crystal, symmetry, case, theory, result
CrScY2O6, P21/c, "(001)-oriented surface, from the bulk band edges", ML-HSE06 hybrid DFT, E_vac − E_VBM 5.20 eV
elemental manganese, I-43m, Se at infinite dilution, ML-r2SCAN meta-GGA, dissolution energy from the elemental solute -0.27 eV